Calculated results with some random noise added

approximate HSE06 run on polar orthorhombic HfO2, Si substituting for Hf paired with an O vacancy finished: energy lowering upon pairing, Si_Hf(-1) + v_O(0) → Si_Hf–v_O(-1) = 1.1 eV
approximate HSE06 run on 3C-SiC, extra H atom between lattice sites as a nearest neighbour of the Si monovacancy (remark: v_Si–H_i can rearrange into a lower defect; v_Si can rearrange into a lower defect) finished: neutral-state association energy = 4.73 eV